Surrogate-model predictions for possibly hypothetical materials (not first-principles results).

Q: What does ML-r2SCAN+rVV10 give for RbCaZnCl5 in C2/c?
A: The m$_h$* is 4.5 m0.

Q: What does ML-r2SCAN give for lanthanum dicarbide in contact with N-terminated diamond(001)?
A: The interfacial energy γ is 2.28 J/m².

Q: What does ML-HSE06 with spin–orbit coupling give for the indium phosphide/GaAs$_{1-x}$Sb$_x$ (x = 0.5625) interface grown on GaAs(110) (remark: this method failed a lab check)?
A: The valence-band offset (InP minus GaAs$_{0.4375}$Sb$_{0.5625}$) is -0.95 eV.

Q: What does ML-r2SCAN+D3 give for amorphous Ge18As13Al13Se56 (remark: a learned potential made the glass)?
A: The predicted band gap excluding tail states is 1.80 eV.

Task: estimate the ML-r2SCAN result for the (20-21) surface of Ca3Ga4C6 in P6/mmm.
Answer: surface formation energy 0.92 J/m²

Q: What does ML-r2SCAN+rVV10 give for Ag10Te4RhSe5 in Cmmm?
A: The formation enthalpy is -0.05 eV atom⁻¹.

Task: estimate the ML-r2SCAN result for a GaSnS$_3$(01$\bar{1}$2) slab in R$\bar{3}$, no. 148.
Answer: ionisation energy 5.72 eV

Q: What does an ML model of the study of a defect (r2SCAN, against HSE06's band edges) give for the H interstitial in GaS in I4/mmm, no. 139 (remark: further charges may be stable)?
A: The defect formation energy at mid-gap under the most favorable growth conditions is 1.46 eV.